Predictions of a model fitted to DFT for known or invented materials:

SrPd2Ir3 [R-3m] by ML-r²SCAN → shear sound velocity 2.28 km/s
Ti2Ru5Ir [Amm2] by ML-r²SCAN → shear sound velocity 3.26 km/s
Sc4C2O [Imma] by ML-r²SCAN → shear sound velocity 5.12 km/s
Pb2LaCl2F5 [I4/mmm] by ML-r²SCAN → shear sound velocity 1.90 km/s
vanadium scandium cobalt boride (V2ScCo5B2) [P4/mbm] by ML-r²SCAN → shear sound velocity 4.04 km/s
yttrium iridium oxide (YIrO3) [Pnma] by ML-r²SCAN → shear sound velocity 2.70 km/s
Ca5AlGePdAu2 [Pm] by ML-r²SCAN → shear sound velocity 1.92 km/s
V-Ag-Ga compound V5Ag4Ga [P4/mmm] by ML-r²SCAN → shear sound velocity 2.31 km/s
Hf2TaSiNiSn [P3m1] by ML-r²SCAN → shear sound velocity 2.73 km/s
Ca-Zn-Pt-Fe compound Ca2ZnPt3Fe4 [P-4m2] by ML-r²SCAN → shear sound velocity 1.91 km/s
Ga8SbAs7 [F-43m] by ML-r²SCAN → shear sound velocity 2.94 km/s
Ac-Ga-Zn compound Ac3GaZn8 [R3m] by ML-r²SCAN → shear sound velocity 1.38 km/s
Ca-Y-Pt-Ta compound CaYPt2Ta4 [Amm2] by ML-r²SCAN → shear sound velocity 2.05 km/s
Pt-Zn-Ba compound Pt6Zn2Ba [Fm-3m] by ML-r²SCAN → shear sound velocity 1.67 km/s
Y2HfNiCu2Al3 [Amm2] by ML-r²SCAN → shear sound velocity 2.72 km/s
Sr-Rh-Cu compound SrRh2Cu3 [Cmcm] by ML-r²SCAN → shear sound velocity 2.15 km/s
Hf-Co-Bi compound Hf4CoBi2 [I4/mcm] by ML-r²SCAN → shear sound velocity 2.07 km/s
La3Zn2MoC [P-3] by ML-r²SCAN → shear sound velocity 1.93 km/s
niobium tungsten telluride (NbW3Te8) [Pmm2] by ML-r2SCAN+rVV10 → shear sound velocity 1.77 km/s
Ga-Co-Pd compound Ga8CoPd2 [C2/m] by ML-r²SCAN → shear sound velocity 2.08 km/s
Y2C2Se [C2/c] by ML-r²SCAN → shear sound velocity 3.03 km/s
Ho5Zr5Ti3Cu2Sb3 [P-4m2] by ML-r2SCAN+rVV10 → shear sound velocity 2.51 km/s
holmium manganese germanide (Ho2MnGe2) [C2/m] by ML-r²SCAN → shear sound velocity 2.72 km/s
V-Zr-Ag compound VZr6Ag [P4/mmm] by ML-r²SCAN → shear sound velocity 2.32 km/s
hafnium tungsten carbide (Hf2W2C3) [C2/m] by ML-r²SCAN → shear sound velocity 3.19 km/s
lanthanum magnesium cobalt germanide (LaMgCoGe2) [I-4m2] by ML-r²SCAN → shear sound velocity 3.12 km/s
C12H34F2N4O2V2Pt [P-1] by ML-r2SCAN+rVV10 → shear sound velocity 1.80 km/s
Sn-Zr-Ta compound Sn3ZrTa4 [P4/mmm] by ML-r²SCAN → shear sound velocity 2.36 km/s
strontium hafnium tin oxide (Sr3HfSn12O16) [P1] by ML-r²SCAN → shear sound velocity 1.73 km/s
zirconium gold gallium nitride (Zr4AuGaN2) [P-6m2] by ML-r²SCAN → shear sound velocity 3.18 km/s
Mg3Zn4In2 [C2/m] by ML-r²SCAN → shear sound velocity 1.94 km/s
barium magnesium copper antimonide (Ba3Mg2Cu2Sb4) [P-3m1] by ML-r2SCAN+rVV10 → shear sound velocity 2.40 km/s